Provenance: each value below was estimated by a machine-learned model emulating the named method, and none was calculated or measured. Some random noise has been added.

In this work, the bulk-to-interface transfer energy (dopant energy at the best interface site minus that in the semiconductor) for an interstitial Na atom at the interface between V4As3 (relaxed from COD 1527137) and Si(111) (remark: an idealized interface) at the surrogate r2SCAN level is -1.4 eV.
System: the Ni_i defect in the first coordination shell of an extra W atom between lattice sites in wurtzite AlN; functional: surrogate HSE06; pair binding energy (energy of the isolated neutral defects minus that of the neutral pair): 2.73 eV.
Property: binding energy of the added interstitial; system: germanium containing interstitial C attached to a vacant site bordered by three In in substitutional positions (remark: all defects neutral); surrogate HSE06 value: about 4.15 eV.
In the surrogate HSE06 description of the nearest-neighbour configuration of substitutional Sb on the O site and B on the Ge sublattice in rutile GeO2, the pairing energy (isolated neutral defects minus neutral pair, positive if bound) is 3.51 eV.
If surrogate HSE06 is used for Br substituting for P next to an interstitial B atom in GaP, the resulting binding energy (cost of moving the two defects far apart, all species neutral) is 1.0 eV.
Our surrogate r2SCAN estimate of the interfacial segregation energy for the Zr5Ge3/Si(111) heterointerface hosting interstitial Sc (remark: an idealized interface) is about -2.5 eV.
With exchange and correlation described by surrogate r2SCAN, the bulk-to-interface transfer energy (dopant energy at the best interface site minus that in the semiconductor) for the Mo_i defect at the Re/Si(111) interface (remark: an idealized interface) is -2.23 eV.
This section concerns interstitial S located at the Si(110)/TaRh3 boundary (remark: an idealized interface), whose segregation energy in surrogate r2SCAN is -1.18 eV.
The table lists the surrogate r2SCAN minimum segregation energy (interface minus semiconductor interior, at the most favourable site) for one Nb atom in an interstitial position at the interface of SiGe(001) with an overlayer of Y3Au2 (remark: an idealized interface) as -1.6 eV.
Applied to Co substituting for Ge in the first coordination shell of a single Pt interstitial in SiGe, surrogate HSE06 gives the pair binding strength (energy by which the neutral pair lies below its separate neutral constituents) as 1.9 eV.
[surrogate r2SCAN] The segregation energy per dopant atom for the W interstitial placed at the Zr2Si (relaxed from COD 2310931)-on-Si(111) interface (remark: an idealized interface) is about -2.34 eV.
The entry for Cr(110) on Na2O(111) (antifluorite structure) with 2.9 atoms of P per square nanometre where the two meet (remark: this method failed a lab check: a work of adhesion's change between two substrates) records the surrogate r2SCAN+rVV10 relaxed adhesion energy (work per area to split the interface, minimized over which surface keeps the impurity) as 0.8 J/m2.
We report the surrogate r2SCAN+rVV10 relaxed separation work (lower of the values for leaving the impurity on the film or on the substrate) for an interface holding S at 0.91 monolayer coverage between Pd(001) and Pd-ended PdCoO2(0001) (delafossite structure) (remark: this method has passed no lab check, and failed one on pairs that react) as about 2.4 J/m2.
Evaluating the pair binding strength (energy by which the neutral pair lies below its separate neutral constituents) for substitutional S on the Ge site with Fe at a site normally held by Si as its nearest neighbour in SiGe, ordered as zinc blende (the real alloy is random) with surrogate HSE06 gives 2.6 eV.
Estimated film-substrate work of separation (including relaxation, with the impurity remaining on the surface where it is more stable) for the Ag(111)/rock salt-type VN(001) junction incorporating a sheet density of 1.4e15 C atoms per cm² (remark: not checked against measurements) (surrogate r2SCAN): 0.35 J/m².
